Neural-network predictions for known or invented materials (not calculations).

According to ML-r2SCAN, ScTi3N5 (P3m1) has a stiffness coefficient c12 of 156 GPa.
At the ML-r2SCAN level, TiPdGe (R-3m) shows a stiffness coefficient c12 of 130 GPa.
At the ML-r2SCAN level, V12RhSi3 (I4/m) shows a stiffness coefficient c12 of 150 GPa.
At the ML-r2SCAN level, Sr3AgHClF3 (Imm2) shows a stiffness coefficient c12 of 26 GPa.
At the ML-r²SCAN+U level, ZnNiGe2O6 (Pccn) shows a stiffness coefficient c12 of 70 GPa.
At the ML-r2SCAN level, Ir3NiGa4 (Pm) shows a stiffness coefficient c12 of 156 GPa.
According to ML-r2SCAN, Ca10Si15I2 (Cmmm) has a stiffness coefficient c12 of 26 GPa.
According to ML-r²SCAN+rVV10, TaV2P6 (C2/m) has a stiffness coefficient c12 of 68 GPa.